Learned estimates of DFT results for known or invented materials

According to ML-r²SCAN+rVV10, amorphous Sn74Zr26 oxide (remark: a learned potential made the glass) has a formation energy of -2.23 eV/atom.

According to ML-r²SCAN+rVV10, (HfO2)0.707(Nb2O5)0.105(SiO2)0.188 glass (remark: a learned potential made the glass) has a formation energy of -3.40 eV/atom.

According to ML-r²SCAN+rVV10, non-crystalline Hf83Ag3As14 (remark: a learned potential made the glass) has a formation energy of -0.24 eV/atom.

At the ML-r²SCAN+rVV10 level, (B2O3)0.52(Y2O3)0.48 glass (remark: a learned potential made the glass) shows a formation energy of -3.27 eV/atom.

According to ML-r²SCAN, non-crystalline Fe56Ni23Ta6B15 (remark: a learned potential made the glass) has a formation energy of 0.02 eV/atom.

At the ML-r²SCAN+rVV10 level, (HfO2)0.709(Al2O3)0.163(CaO)0.07(SiO2)0.058 glass (remark: a learned potential made the glass) shows a formation energy of -3.55 eV/atom.

According to ML-r²SCAN+rVV10, Ag5Ge16Te79 glass (remark: a learned potential made the glass) has a formation energy of 0.09 eV/atom.

At the ML-r²SCAN level, non-crystalline Nb43Hf18C39 (remark: a learned potential made the glass) shows a formation energy of -0.38 eV/atom.

At the ML-r²SCAN+rVV10 level, Ga12Si48Sb10Te30 glass (remark: a learned potential made the glass) shows a formation energy of 0.06 eV/atom.

According to ML-r²SCAN+rVV10, amorphous 87ZrO2–13La2O3 (mol%) (remark: a learned potential made the glass) has a formation energy of -3.71 eV/atom.

According to ML-r²SCAN+rVV10, (Al2O3)0.425(B2O3)0.242(MgO)0.333 glass (remark: a learned potential made the glass) has a formation energy of -2.98 eV/atom.

According to ML-r²SCAN+rVV10, amorphous Si74Zr15Ta11 oxynitride with 25% N (remark: a learned potential made the glass) has a formation energy of -2.51 eV/atom.

At the ML-r²SCAN+rVV10 level, amorphous 30In2O3–50.7SiO2–16ZnO–3.3P2O5 (mol%) (remark: a learned potential made the glass) shows a formation energy of -2.29 eV/atom.

At the ML-r²SCAN+rVV10 level, (B2O3)0.425(P2O5)0.242(SiO2)0.333 glass (remark: a learned potential made the glass) shows a formation energy of -2.52 eV/atom.

At the ML-r²SCAN+rVV10 level, (SnO2)0.925(La2O3)0.075 glass (remark: a learned potential made the glass) shows a formation energy of -2.00 eV/atom.

At the ML-r²SCAN+rVV10 level, In4Te16Se80 glass (remark: a learned potential made the glass) shows a formation energy of 0.04 eV/atom.